Rough figures, taken from calculations and perturbed at random

crystal & space group & system & theory & remark & binding energy of the complex formed via Sc_Hf(0) + F_i(0) → Sc_Hf–F_i(0) [eV] \\
\hline
monoclinic HfO2 & P21/c & interstitial F atom next to Sc at a site normally held by Hf & approximate HSE06 & Sc_Hf–F_i(0) can rearrange into a lower defect; the host may rearrange around Sc_Hf–F_i(0); Sc_Hf–F_i can rearrange into a lower defect; the host may rearrange around F_i(0); F_i can rearrange into a lower defect & 1.17 \\